compound & method & remark & interfacial work of separation [J/m2] \\
\hline
CuAu (101) in contact with TiAl-ended Ti3AlN (001) & ML-r²SCAN+rVV10 & this method failed a lab check & 3.17 \\
Cu3Au (111) in contact with TiN (001) & ML-r²SCAN+rVV10 & this method failed a lab check & 1.81 \\
Fe (110) in contact with NaTaO3 (120) & ML-r²SCAN+rVV10 & this method failed a lab check & 1.42 \\
Rh (001) in contact with N-ended tungsten carbide-structured TaN (10−12) & ML-r²SCAN+rVV10 & this method failed a lab check & 3.14 \\
Cd (0001) in contact with tetragonal zirconia-structured ZrO2 (001) & ML-r²SCAN+rVV10 & this method failed a lab check & 0.47 \\
Cu (001) in contact with Li2O (110) & ML-r²SCAN+rVV10 & this method failed a lab check & 1.11 \\
Ir (111) in contact with Bi2O3 (−101) & ML-r²SCAN+rVV10 & this method failed a lab check & 1.14 \\
Ta (110) in contact with GaPO4 (01−12) & ML-r²SCAN+rVV10 & this method failed a lab check & 2.32 \\
Pb (111) in contact with NbN (001) & ML-r²SCAN+rVV10 & this method failed a lab check & 1.05 \\
Sn (100) in contact with MgF2 (110) & ML-r²SCAN+rVV10 & this method failed a lab check & 0.37 \\
Ga(010) on MoSi2(110) (molybdenum disilicide structure) & ML-r²SCAN+rVV10 & this method failed a lab check & 2.31 \\
NiAl(110) on Li3PO4(110) (lithiophosphate structure) & ML-r²SCAN+rVV10 & this method failed a lab check & 0.49 \\
CuAu (101) in contact with KMgF3 (110) & ML-r²SCAN+rVV10 & this method failed a lab check & 0.51 \\
Au (001) in contact with NbN (001) & ML-r²SCAN+rVV10 & this method failed a lab check & 2.05 \\
W (110) in contact with Ti-ended PbTiO3 (100) & ML-r²SCAN+rVV10 & this method failed a lab check & 2.28 \\
Ta(110) on In2O3(11−20) (corundum structure) & ML-r²SCAN+rVV10 & this method failed a lab check & 3.98 \\
Cu (001) in contact with SnO2 (101) & ML-r²SCAN+rVV10 & this method failed a lab check & 1.89 \\
Ni(001) on B-ended MgB2(0001) (aluminium diboride structure) & ML-r²SCAN+rVV10 & this method failed a lab check & 5.63 \\
Pt (111) in contact with NbC (110) & ML-r²SCAN+rVV10 & this method failed a lab check & 4.55 \\
Os (0001) in contact with B-ended ScB2 (11−21) & ML-r²SCAN+rVV10 & this method failed a lab check & 5.00 \\
Be (0001) in contact with B-ended W2B (001) & ML-r²SCAN+rVV10 & this method failed a lab check & 3.55 \\
Pd (111) in contact with Sc2O3 (110) & ML-r²SCAN+rVV10 & this method failed a lab check & 1.36 \\
Bi (0001) in contact with W-ended WC (0001) & ML-r²SCAN+rVV10 & this method failed a lab check & 1.51 \\
Mg (0001) in contact with N-ended tungsten carbide-structured TaN (10−12) & ML-r²SCAN+rVV10 & this method failed a lab check & 2.03 \\